F4 Pb1 [P2_1/c] by ML-r2SCAN+rVV10 => band gap pressure coefficient -1 meV/GPa
As3 Ca1 Rh4 [P4/mmm] by ML-DFT (r2SCAN) => lowest plasma frequency ω_p 3.2 eV
Ba1 In4 Rh1 Sr1 V1 [P-43m] by ML-DFT (r2SCAN) => imaginary part of the dielectric constant due to interband transitions at 3 eV 12
Ba1 Co1 Hf1 Zn22 [C2/m] by ML-DFT (r2SCAN) => reflectance at 650 nm 66 %